## Pd7NiTi16Sc8(0 1 0) slab in Cmcm
ML-r2SCAN results
surface energy: 1.63 J/m²

## C40H24S2 in P-1, at 300 K
ML-r2SCAN+rVV10 results
isotopically pure lattice thermal conductivity: 2.69 W/(m K)